| crystal | symmetry | system | method | remark | result |
|---|---|---|---|---|---|
| BaPbO$_3$ (001) [Imma] covered by CaTe (100) [Fm$\bar{3}$m] | - | - | ML-r2SCAN+rVV10 | this method failed a lab check | work of separation per unit area 1.54 J/m^2 |
| tetragonal Br1 Cs1 I4 Sn2(1 0 1) slab | I4/mcm | - | ML-DFT (r2SCAN) | - | E$_{vac}$ − E$_{VBM}$ 5.99 eV |
| orthorhombic barium zirconium trisulfide (BaZrS$_3$) | Pnma | - | ML-HSEsol | - | estimated energy gap 1.69 eV |
| NaCl-type protactinium carbide(1 1 0) slab | - | - | ML-DFT (r2SCAN) | - | surface energy 1.73 J/m^2 |
| (TiO$_2$)$_{0.5}$(SiO$_2$)$_{0.37}$(MgO)$_{0.13}$ glass | - | - | ML-r2SCAN+rVV10 | a learned potential made the glass | mass per unit volume 3.14 g cm⁻³ |
| ScTi3O6 | Ia-3 | - | ML-DFT (r2SCAN) | - | formation energy -3.33 eV atom⁻¹ |
| tetragonal Ca2 N1 Ni1 Sb1 | P4/mmm | - | ML-DFT (r2SCAN) | - | estimated energy gap 0.00 eV |
| trigonal B4 C4 Li3 Na1 | P$\bar{3}$m1 | $\mathrm{H_{i}}$ defect | an ML model of the study of a defect (r2SCAN, against HSE06's band edges) | further charges may be stable | mid-gap defect formation energy in the most favourable chemical-potential limit 1.64 eV |